All values below are estimates from a machine-learned model of what the named method would give, not calculations or measurements. Some random noise has been added.

With ML-r²SCAN+rVV10, the relaxed separation work for the NiAl(110)/TaB(111) (CrB structure) stack with O at a dose of 9.0e14 cm^-2 between the layers (remark: this method has passed no lab check, and failed one on pairs that react) is 1.6 J/m².
Our ML-DFT-r2SCAN estimate of the relaxed interfacial work of separation for the Mo(110)/LaScO3(010) (orthorhombic perovskite structure) junction incorporating C at a dose of 4.6e14 cm^-2 (remark: not checked against measurements) is 0.9 J/m².
For a system consisting of Al(111) on SrF2(110) (fluorite structure) with an amount of B equivalent to 2/3 ML trapped beneath the film (remark: not checked against measurements), the ML-DFT-r2SCAN work of adhesion (energy per area to part the interface into relaxed surfaces, leaving the impurity where the energy is lower) is 0.49 J/m².
Applied to a layer of In(101) on a substrate of LaGaO3(120) (orthorhombic perovskite structure) with C at 8.8 atoms per nm² sandwiched between them (remark: this method failed a lab check: a work of adhesion's change between two substrates), ML-r²SCAN+rVV10 gives the relaxed film-substrate work of separation as 0.7 J/m².
Within the ML-r²SCAN+rVV10 approximation, the work of separation (relaxed, with the impurity staying on whichever surface gives the lower energy) for an interface holding C at a coverage of 0.59 ML between In(101) and HfC(110) (rock salt structure) (remark: this method has passed no lab check, and failed one on pairs that react) takes the value 1.4 J/m².
For the work of separation (relaxed separated slabs minus the joined interface, per unit area, with the impurity on its preferred side) of the W(110)/WSi2(101) (molybdenum disilicide structure) boundary decorated with O at 9.3 atoms per nm² (remark: not checked against measurements), ML-DFT-r2SCAN yields 1.22 J/m².
What does ML-r²SCAN+rVV10 give for the interfacial work of separation (both surfaces relaxed, impurity retained by the one that binds it more strongly) of a film of Tl(0001) on W2C(101) (ζ-Fe2N structure) with 2.4 atoms of Cl per square nanometre at the interface (remark: this method has passed no lab check, and failed one on pairs that react)? 1.1 J/m².
ML-DFT-r2SCAN puts the work of separation (relaxed, with the impurity staying on whichever surface gives the lower energy) for a film of Cu(111) on ZrO2(-111) (baddeleyite structure) with B at a coverage of 1.00 ML at the interface (remark: not checked against measurements) at 0.89 J/m².
Here the work of separation (relaxed, with the impurity staying on whichever surface gives the lower energy) for V(110) deposited over 12.3 Al atoms per square nanometre on TiO2(100) (rutile structure) (remark: not checked against measurements) is given by ML-DFT-r2SCAN as 1.3 J/m².
For the relaxed adhesion energy (work per area to split the interface, minimized over which surface keeps the impurity) of the Cu(111)/Ni2Si(210) (Co2Si structure) interface after the addition of S at an areal density of 14.5 nm^-2 (remark: this method has passed no lab check, and failed one on pairs that react), ML-r²SCAN+rVV10 yields 2.57 J/m².
Checked the ML-DFT-r2SCAN relaxed film-substrate work of separation for an interface holding 5.0 Cl atoms per square nanometre between In(101) and SrO(001) (rock salt structure) (remark: not checked against measurements) and got about 0.7 J/m².
